Estimated by a model fitted to DFT

We ran surrogate HSE06 on Ba on Al's site next to Br on O's site in α-Al2O3 and found that its binding energy (attraction positive) for Ba_Al(+1) + Br_O(+1) → Ba_Al–Br_O(+2) is 0.94 eV.
When a Cr atom at an interstitial site paired with a K atom at an interstitial site in wurtzite ZnO is calculated with estimated HSE06, the binding energy when E_F lies at the conduction band's bottom is 0.2 eV.
When Sc replacing a Be atom beside a Be_O substitution in wurtzite BeO (space group P63mc) is calculated with ML-predicted HSE06, the binding energy of the +3 complex is 0.03 eV.
When a complex of substitutional Cd on the Al sublattice and interstitial N in wurtzite AlN is calculated with ML-estimated HSE06, the binding energy of the pair in charge state -1 is 0.23 eV.
When an extra, interstitial Mn atom beside Sn at a Si site in diamond cubic Si (space group Fd-3m) is calculated with surrogate HSE06, the binding energy at E_F = the conduction band's bottom is 0.1 eV.
We ran ML-estimated HSE06 on the Li_i defect and the Mg_Sn substitutional defect on neighbouring sites in rutile SnO2 (space group P42/mnm) and found that its binding energy, neutral complex from neutral partners is 2.83 eV.
We ran ML-estimated HSE06 on the Si_C-V_Si pair in 4H-SiC (space group P63mc) and found that its binding energy with the Fermi level at mid-gap is 2.44 eV.
When a sodium atom occupying a gallium site paired with a Sc_Ga substitution in wurtzite GaN (space group P63mc) is calculated with surrogate HSE06, the complex binding energy for total charge -2 is 0.02 eV.
When the Be interstitial directly beside the Fe-on-Hf substitution in monoclinic HfO2 is calculated with estimated HSE06, the complex binding energy for total charge -2 is 0.69 eV.
We ran ML-predicted HSE06 on a nearest-neighbor pair of a Ni_i interstitial and a K atom at an interstitial site in bixbyite In2O3 (space group Ia-3) and found that its neutral complex dissociation energy is 0.08 eV.
When barium substituting for zirconium paired with germanium at a zirconium site in monoclinic ZrO2 (space group P21/c) is calculated with surrogate HSE06, the neutral complex dissociation energy is 1.46 eV.
When the Lu_Ga-Sr_Ga pair in ZB GaAs is calculated with estimated HSE06, the fixed-charge binding energy for Lu_Ga(0) + Sr_Ga(-1) → Lu_Ga–Sr_Ga(-1) is -0.02 eV.
We ran ML-predicted HSE06 on the Mg_La-V_O pair in hexagonal La2O3 and found that its binding energy (positive if they attract) (between neutral defects) is 3.73 eV.
We ran ML-predicted HSE06 on a vacant O site directly beside O at a site normally held by Si in alpha-quartz SiO2 (space group P3221) and found that its binding energy with pair and constituents neutral is 3.38 eV.
When one H atom in an interstitial position adjacent to an extra Ge atom between lattice sites in germanium is calculated with ML-estimated HSE06, the complex binding energy with E_F at the valence band's top is 1.1 eV.
When a complex of substitutional In on the B site and N occupying one B site at nearest-neighbour separation in h-BN (space group P63/mmc) is calculated with ML-estimated HSE06, the binding energy (positive if they attract) (In_B(-1) + N_B(0) → In_B–N_B(-1)) is 1.58 eV.
When a Na atom occupying a Ga site beside substitutional Mo on the Ga sublattice in β-Ga2O3 is calculated with estimated HSE06, the binding energy, neutral complex from neutral partners is 4.47 eV.
When F replacing an O atom next to interstitial Cr in rock-salt MgO is calculated with ML-estimated HSE06, the Fermi-level-dependent binding energy at the conduction band's bottom is 0.69 eV.
When Cd on Hf's site next to Mg on Hf's site in HfZrO4 (space group Pc) (an ordered alloy) is calculated with estimated HSE06, the binding energy with pair and constituents neutral is 1.26 eV.
When substitutional magnesium on the zinc sublattice paired with a tin atom occupying a zinc site in InGaZnO4 (space group P2/m) (an ordered alloy) is calculated with ML-HSE06, the binding energy (positive if they attract) (between neutral defects) is 0 eV.
We ran surrogate HSE06 on one La atom in place of a host Si atom with a single Si atom replacing N as its nearest neighbour in β-Si3N4 and found that its binding energy with pair and constituents neutral is 3.64 eV.